Approximate values from a learned model for known or invented materials (not simulated directly).

crystal  space group  method  energy at which direct absorption first reaches 10 per micrometre [eV]
AgIn3As2Te2  P-4m2, no. 115  ML-r2SCAN+rVV10 shifted to the HSE06 gap  1.91
Cs2TlScF6  Fm-3m  ML-r2SCAN shifted to the HSE06 gap  6.59
AgCuPSe3  P21/c, no. 14  ML-r2SCAN shifted to the HSE06 gap + SOC  2.40
LaAgTeSe  R-3m, no. 166  ML-r2SCAN+rVV10 shifted to the HSE06 gap  2.80